crystal & space group & system & functional & remark & result \\
\hline
IrLaSrGe$_{2}$ & C2/m & - & ML-r2SCAN & - & plasma frequency 2.39 eV \\
PbZr$_{x}$Ti$_{1-x}$O$_{3}$ (x = 0.75)/PbSnO$_{3}$ heterojunction, coherently strained to (001)-oriented KNbO$_{3}$ & - & - & an ML model of a dielectric-dependent hybrid + SOC & this method failed a lab check & hole barrier from the first layer into the second 0.45 eV \\
C$_{9}$H$_{16}$N$_{2}$O$_{6}$ & Cc & interstitial O (O$_{i}$) diffusion, path: the easiest & ML-HSE06 on a learned potential's paths & - & migration barrier 0.74 eV \\
Rb2Bi4S7 & P-1 & - & ML-HSE06 with spin-orbit coupling & - & estimated band gap 1.74 eV \\
InTlFr$_{2}$Br$_{6}$ & Fm$\bar{3}$m & - & ML-r2SCAN+rVV10 & - & mean electron effective mass 0.33 electron masses \\
(211)-oriented Al$_{12}$W surface & Im$\bar{3}$ & - & ML-r2SCAN & - & work function 4.18 eV \\
Rh$_{6}$ZrSc & P4/mmm & - & ML-r2SCAN & - & formation energy -0.69 eV per atom \\
AuIn$_{2}$(111)/1L SnS contact & - & - & ML-r2SCAN+rVV10 & - & unrelaxed work of separation 0.59 J/m² \\